Output of a DFT surrogate for materials that may not exist (not calculations)

According to ML-r2SCAN, cubic N8ScTi7 (Fm-3m, No. 225) has an ε_2^inter(1 eV) of 5.1.